Rough figures, taken from calculations and perturbed at random

boron nitride (F-43m, #216), helium interstitial migration, zinc-blende, q = 0; approximate r²SCAN; 3D migration barrier: 2.21 eV
tin(II) oxide (P4/nmm, #129), antimony interstitial migration, tetragonal, q = +1; approximate r²SCAN; (0 0 1) in-plane migration barrier: 0.84 eV
cadmium(II) telluride (F-43m, #216), arsenic interstitial migration, zinc-blende, q = +1; approximate r²SCAN; 3D migration barrier: 0.15 eV
gallium sesquioxide (C2/m, #12), magnesium interstitial migration, β-phase, q = +2; approximate r²SCAN; migration barrier along [0 1 0]: 0.61 eV
hafnium(IV) silicate (I41/amd, #141), hydrogen interstitial migration, zircon-type, q = +1; approximate r²SCAN; migration barrier along [0 0 1]: 0.92 eV
ZnS (F-43m), Pd migration by the interstitial mechanism, zinc-blende, charge 0; approximate HSE; 3D migration barrier: 0.23 eV
elemental rhodium (Fm-3m, #225), indium–vacancy pair moving on the rhodium sublattice, fcc; approximate r²SCAN; 3D migration barrier: 1.78 eV
tin(IV) oxide (P42/mnm, #136), sulfur–vacancy pair moving on the oxygen sublattice, rutile, q = +2; approximate HSE; migration barrier along [0 0 1]: 1.72 eV